A fitted model's guesses for known or invented materials (not calculations):

compound & symmetry & case & method & remark & result \\
\hline
CsSbS2 & P21/c & - & ML-HSE06, on the structure from r2SCAN+rVV10 & - & HSE06 electronic dielectric constant 5.15 \\
RbGaTe2 (001) surface & I-42d & from the bulk band edges & ML-HSE06 & - & IP 5.14 eV \\
BTON (BaTaO2N) & P4mm & (211) surface & ML-r²SCAN & - & IP 4.81 eV \\
a-Al0.7In0.3O1.09N0.27/GaN interface & - & - & ML-r2SCAN with hybrid band edges & a learned potential made the glass; this method failed a lab check & conduction band offset (Al0.7In0.3O1.09N0.27 relative to GaN) 0.06 eV \\
Ag7TlSe & Fddd & - & ML-r2SCAN+rVV10 & - & formation energy from the elements -0.02 eV/atom \\
Ag4Al3Sn & P4/mmm & - & ML-r²SCAN & - & bulk elastic modulus 90 GPa \\
La4CoSnSb & P63/mmc & - & ML-HSE06 & - & estimated VBM–CBM gap 0.00 eV \\
K2Zr6O13 (010) surface & C2/m & - & ML-r²SCAN & - & IP 5.69 eV \\
Sr4Pa4Te3SeO10 & P21 & - & ML-r²SCAN & - & shear modulus G 32.6 GPa \\
CaScH4 & P4/mmm & - & ML-r²SCAN & - & shear modulus G 52 GPa \\
a-HfO2–crystalline MoPd interface & - & - & ML-r²SCAN & a learned potential made the glass; this method failed a lab check & effective workfunction Φ_eff 4.36 eV \\
glassy Zr–Ta–O (17.1 at.% Zr, 14 at.% Ta and 69 at.% O) & - & - & ML-r2SCAN with HSE06's shift & a learned potential made the glass; this method failed a lab check & estimated Tauc band gap 4.81 eV \\